Surrogate-model predictions

| formula | space group | case | functional | result |
|---|---|---|---|---|
| In0.5Ga0.5As, with In and Ga in alternate (001) planes (the real alloy is mostly random) | - | C_As-Zr_In complex | estimated HSE06 | charge-neutral pair binding energy 1 eV |
| quartz-type GeO2 | - | Hf on the Ge sublattice as a nearest neighbour of substitutional Sn on the Ge site | ML-predicted HSE06 | fixed-charge binding energy (q = 0) -0.07 eV |
| monoclinic Ga2O3 | - | interstitial manganese beside iron at a gallium site | ML-estimated HSE06 | energy lowering upon pairing, Fe_Ga(0) + Mn_i(+1) → Fe_Ga–Mn_i(+1) 0.35 eV |
| silicon | - | interstitial C next to a Na atom at an interstitial site | ML-HSE06 | pair binding energy at total charge -1 1.12 eV |
| monoclinic HfO2 | - | B-on-Hf substitution as a nearest neighbour of one C atom in an interstitial position | estimated HSE06 | stabilization energy of the pair in B_Hf(-1) + C_i(+2) → B_Hf–C_i(+1) 3.83 eV |
| Ge-I | - | nearest-neighbour pair of Bi at a site normally held by Ge and the Ge monovacancy | ML-estimated HSE06 | binding energy (positive if they attract) (Bi_Ge(+1) + v_Ge(-2) → Bi_Ge–v_Ge(-1)) 1.48 eV |
| zinc-blende GaAs | - | C_Ga-S_As complex | ML-HSE06 | binding energy with pair and constituents neutral 1.17 eV |
| bixbyite In2O3 | - | extra, interstitial N atom beside Fe at an In site | ML-HSE06 | binding energy with pair and constituents neutral 0.76 eV |
| 2H-MoS2 | - | Sr on the Mo sublattice and a vacant Mo site on neighbouring sites | ML-predicted HSE06 | binding energy evaluated at the conduction band's bottom 0.53 eV |
| 4H-SiC | P63mc | nearest-neighbour pair of substitutional Sc on the Si site and I substituting for Si | estimated HSE06 | binding energy of the neutral pair 2.58 eV |
| sphalerite-type CdTe | - | Li_Cd-P_Te pair | ML-predicted HSE06 | reaction energy gain for Li_Cd(-1) + P_Te(-1) → Li_Cd–P_Te(-2) -0.31 eV |
| Hf0.5Zr0.5O2 in hafnia's polar orthorhombic form, with Hf and Zr in alternate (001) planes | - | Ba on Hf's site next to Sc on Hf's site | ML-estimated HSE06 | binding energy (positive if they attract) (between neutral defects) 0.79 eV |
| 2H-WS2 | P63/mmc | Se_S substitutional defect adjacent to one P atom in place of a host W atom | surrogate HSE06 | binding energy for E_F pinned at mid-gap 0 eV |
| α-Al2O3 | - | substitutional Fe on the Al sublattice next to an Al vacancy | surrogate HSE06 | binding energy (positive if they attract) (Fe_Al(+1) + v_Al(+1) → Fe_Al–v_Al(+2)) 0.4 eV |
| wurtzite GaN | P63mc | hafnium substituting for gallium paired with lithium on the gallium site | ML-HSE06 | neutral-state association energy 3.36 eV |